Predictions of a model fitted to DFT for possibly hypothetical materials (not calculations).

ML-DD-r2SCANH with spin-orbit coupling run on BeMg2Se3 [C2/c] finished: predicted bandgap energy = 3.5 eV
ML-HSE06 hybrid DFT run on Mo2Am2O7 [I41/a] finished: predicted bandgap energy = 0.1 eV
ML-HSE06 hybrid DFT run on ZnRb2CsH5 [C2/m] finished: predicted bandgap energy = 4.2 eV
an ML model of an optimally tuned hybrid with spin-orbit coupling run on TiPrO2N [I212121] (remark: 4f levels left out) finished: predicted bandgap energy = 2.3 eV
ML-HSE06 hybrid DFT run on InPbAg2Cl8 [P2/m] finished: predicted bandgap energy = 0.0 eV
ML-HSE06 hybrid DFT run on Cd2Zr3As6 [C2/m] finished: predicted bandgap energy = 0.0 eV
ML-HSE06 hybrid DFT run on Ca3Ga2O6 [R3c] finished: predicted bandgap energy = 4.8 eV
ML-DD-RSH-CAM run on NdAgO2 [P321] (remark: 4f levels left out) finished: predicted bandgap energy = 4.3 eV
ML-DD-r2SCANH with spin-orbit coupling run on SrTb2WSe7 [P32] (remark: 4f levels left out) finished: predicted bandgap energy = 1.1 eV
ML-HSE06 hybrid DFT run on LuI3 [P63/mmc] finished: predicted bandgap energy = 2.9 eV
ML-HSE06 hybrid DFT run on K3As4OBr2Cl4F7 [P1] finished: predicted bandgap energy = 4.9 eV
ML-HSE06 hybrid DFT run on NbLiCl6 [C2/c] finished: predicted bandgap energy = 3.3 eV
ML-HSE06 hybrid DFT run on Rh3InO6 [Cmmm] finished: predicted bandgap energy = 0.0 eV
ML-G0W0 with spin-orbit coupling run on HfLaO2N [I212121] finished: predicted bandgap energy = 3.8 eV
ML-HSE06 hybrid DFT run on BiOF [P4/nmm] finished: predicted bandgap energy = 4.3 eV
ML-HSE06 hybrid DFT run on CuAgYF6 [P-31c] finished: predicted bandgap energy = 3.2 eV
ML-HSE06 hybrid DFT run on Sc9H8INGa2S [P-1] finished: predicted bandgap energy = 0.0 eV
ML-HSE06 hybrid DFT run on ZrPbO3 [I4/mcm] finished: predicted bandgap energy = 3.3 eV
ML-HSE06 hybrid DFT run on ThBaSb2 [R-3m] finished: predicted bandgap energy = 0.3 eV
ML-HSE06 hybrid DFT run on HfMoCu2Si2 [P21/m] finished: predicted bandgap energy = 0.0 eV
ML-HSEsol run on TiZn8Si7Sb16 [I-4] finished: predicted bandgap energy = 1.0 eV
ML-HSE06 hybrid DFT run on MgAl2HfN4 [Pc] finished: predicted bandgap energy = 4.8 eV
ML-HSE06 hybrid DFT run on Na5CuO5C [Pmm2] finished: predicted bandgap energy = 2.9 eV
ML-GW (G₀W₀@HSE06) run on InGa2F9 [P321] finished: predicted bandgap energy = 9.9 eV
ML-DD-r2SCANH with spin-orbit coupling run on Mn4Al2ZnW4O20 [P-1] finished: predicted bandgap energy = 3.7 eV
ML-HSE06 hybrid DFT run on Cd2MgAs2 [Ibca] finished: predicted bandgap energy = 0.7 eV
ML-HSE06 hybrid DFT run on MgSrS2 [R-3m] finished: predicted bandgap energy = 3.6 eV
ML-GW (G₀W₀@r2SCAN) run on BeLi6O4 [Pmmn] finished: predicted bandgap energy = 8.8 eV
ML-HSE06 hybrid DFT run on PaNa2Rh2Se4 [C2/m] finished: predicted bandgap energy = 0.0 eV
ML-HSE06 hybrid DFT run on Ca2RbIO6 [Pnnm] finished: predicted bandgap energy = 4.6 eV
ML-HSE06 hybrid DFT run on Al2CaO4 [Fd-3m] finished: predicted bandgap energy = 6.0 eV
ML-HSE06 hybrid DFT run on WRuO5 [C2/c] finished: predicted bandgap energy = 1.0 eV